Output of a DFT surrogate for known or invented materials (not first-principles results).

compound, symmetry, system, method, "Tr(κL)/3 of the isotopically pure material at 300 K (BTE, r2SCAN functional) [W/(m·K)]"
BaYCuSi3O7, P1, temperature: 300, ML-DFT-r2SCAN, 2.31
In2Se2Te, P4/nmm, -, ML-r²SCAN+rVV10, 1.45